Machine-learning estimates for known or invented materials

When amorphous S-Se-La (30 at.% Se and 22 at.% La, balance S) is calculated with ML-r2SCAN with HSE06's shift (remark: a learned potential made the glass; this method failed a lab check), the estimated Tauc optical gap is 2.0 eV.

When amorphous tantalum hafnium boron oxide (Ta0.45Hf0.28B0.27O2.09) is calculated with ML-r2SCAN with HSE06's shift (remark: a learned potential made the glass; this method failed a lab check), the estimated Tauc optical gap is 4.9 eV.

When amorphous Hf18.8Zr16.6O52.3N12.3 is calculated with ML-r2SCAN with HSE06's shift (remark: a learned potential made the glass; this method failed a lab check), the estimated Tauc optical gap is 3.8 eV.

We ran ML-r2SCAN with HSE06's shift on amorphous Si26.6Ca14.3O41.9N17.1 (remark: a learned potential made the glass; this method failed a lab check) and found that its estimated Tauc optical gap is 5.4 eV.

When amorphous Te-Ga-Nb (23 at.% Ga and 12 at.% Nb, balance Te) is calculated with ML-r2SCAN with HSE06's shift (remark: a learned potential made the glass; this method failed a lab check), the estimated Tauc optical gap is 0.9 eV.

We ran ML-r2SCAN with HSE06's shift on amorphous W71Al16Ti13 oxide (remark: a learned potential made the glass; this method failed a lab check) and found that its estimated Tauc optical gap is 4.1 eV.

When amorphous Si-Zr-In-O (cation ratio Si:Zr:In = 89:8:3) is calculated with ML-r2SCAN with HSE06's shift (remark: a learned potential made the glass; this method failed a lab check), the estimated Tauc optical gap is 6.1 eV.

We ran ML-r2SCAN with HSE06's shift on amorphous Sb-Ge-S (9 at.% Ge and 5 at.% S, balance Sb) (remark: a learned potential made the glass; this method failed a lab check) and found that its estimated Tauc optical gap is 0.3 eV.

When amorphous Ge13As71Se16 is calculated with ML-r2SCAN with HSE06's shift (remark: a learned potential made the glass; this method failed a lab check), the estimated Tauc optical gap is 0.9 eV.

When amorphous aluminum phosphorus niobium oxide (Al0.75P0.22Nb0.03O1.75) is calculated with ML-r2SCAN with HSE06's shift (remark: a learned potential made the glass; this method failed a lab check), the estimated Tauc optical gap is 4.9 eV.

We ran ML-r2SCAN with HSE06's shift on amorphous zirconium aluminum strontium oxide (Zr0.57Al0.22Sr0.21O1.68) (remark: a learned potential made the glass; this method failed a lab check) and found that its estimated Tauc optical gap is 5.3 eV.

We ran ML-r2SCAN with HSE06's shift on amorphous Zr27.6Bi9.7O48.9N13.8 (remark: a learned potential made the glass; this method failed a lab check) and found that its estimated Tauc optical gap is 3.1 eV.

We ran ML-r2SCAN with HSE06's shift on amorphous Si-Li-O (cation ratio Si:Li = 85:15) (remark: a learned potential made the glass; this method failed a lab check) and found that its estimated Tauc optical gap is 7.4 eV.

We ran ML-r2SCAN with HSE06's shift on amorphous As-Te (33 at.% Te, balance As) (remark: a learned potential made the glass; this method failed a lab check) and found that its estimated Tauc optical gap is 0.7 eV.

We ran ML-r2SCAN with HSE06's shift on amorphous Sb3Ge91P6 (remark: a learned potential made the glass; this method failed a lab check) and found that its estimated Tauc optical gap is 0.5 eV.

When amorphous La30.6Al11.3O48.8N9.3 is calculated with ML-r2SCAN with HSE06's shift (remark: a learned potential made the glass; this method failed a lab check), the estimated Tauc optical gap is 3.6 eV.